Surrogate-model predictions

According to ML-predicted HSE06, Hf on Si's site next to interstitial Si in α-quartz SiO2 has a reaction energy gain for Hf_Si(0) + Si_i(+1) → Hf_Si–Si_i(+1) of 0.79 eV. At the surrogate HSE06 level, interstitial Cl next to the C interstitial in zircon, ZrSiO4 (remark: shallow levels aren't counted) shows a transition level above valence band (+5/+3) of 1.62 eV. According to ML-estimated HSE06, K on B's site next to interstitial Cl in hexagonal BN (remark: shallow levels aren't counted) has a 0/-1 ionization level above the VBM of 1.78 eV. At the ML-HSE06 level, a nearest-neighbor pair of interstitial Fe and O at a Si site in 4H-SiC shows a defect-pair binding energy for O_Si(0) + Fe_i(0) → O_Si–Fe_i(0) of 2.03 eV. According to surrogate r2SCAN, the interstitial Ta atom in charge state +3 in TiO2 (anatase) has a diffusion barrier of 1.45 eV. At the surrogate HSE06 level, O substituting for Si paired with interstitial H in zinc-blende SiGe (F-43m) (an ordered alloy) (remark: shallow levels aren't counted) shows a thermodynamic charge transition level (0/-1) from the valence band of 0.71 eV. At the ML-HSE06 level, Re substituting for Zn with a single Ga atom replacing Zn as its nearest neighbour in wurtzite ZnO shows a binding energy with the Fermi level at mid-gap of -0.88 eV. At the estimated HSE06 level, an Ag_Si substitution paired with Se in place of one Si atom in silicon shows an energy gain upon Ag_Si(-1) + Se_Si(+1) → Ag_Si–Se_Si(0) of 2.13 eV. At the surrogate HSE06 level, one Mg atom in place of a host Si atom immediately neighbouring the P-on-O substitution in HfSiO4 (I41/amd) shows a binding energy (positive if they attract) (Fermi level at the valence band's top) of 3.18 eV. At the ML-estimated r2SCAN level, the +3 state of mobile interstitial N in rutile GeO2 shows a rate-limiting migration barrier of 1.09 eV. At the ML-predicted r2SCAN level, Cl on O moving with a neighbouring V_O in charge state +3 in La2O3 (P-3m1) (hexagonal) shows an activation energy for migration of 1.43 eV. At the surrogate HSE06 level, Si on Ga's site next to interstitial N in β-Ga2O3 (remark: shallow levels aren't counted) shows a location of ε(+1/0) above the valence band edge of 2.27 eV. At the ML-estimated HSE06 level, the 1NN complex of the Cd_W substitutional defect with N occupying one Se site in 2H-WSe2 shows a binding energy for Cd_W(-2) + N_Se(-1) → Cd_W–N_Se(-3) of -0.61 eV. At the estimated HSE06 level, La substituting for Ga next to N on the Ga site in wurtzite GaN (P63mc) (remark: shallow levels aren't counted) shows a 0/-1 ionization level above the VBM of 2.58 eV. At the surrogate HSE06 level, a nearest-neighbor pair of Ta on the Ga site and Li substituting for Ga in crystalline InGaZnO4, with Ga and Zn ordered in rows shows a binding energy (positive if they attract) (Li_Ga(-2) + Ta_Ga(+2) → Li_Ga–Ta_Ga(0)) of 1.77 eV. According to estimated r2SCAN, Mn on the C site paired with a C vacancy in charge state +1 in diamond has a migration barrier of 8.12 eV.